| Compound | Space group | Theory | Interband ε2 at 2 eV |
|---|---|---|---|
| V4PdSb2 | #140 | ML-r2SCAN meta-GGA | 22 |
| Ca3Zn6Ir4Ru2 | #139 | ML-r2SCAN meta-GGA | 24 |
| As5P3 | #140 | ML-r2SCAN meta-GGA | 17 |
| HfZn | Pnma | ML-r2SCAN meta-GGA | 15 |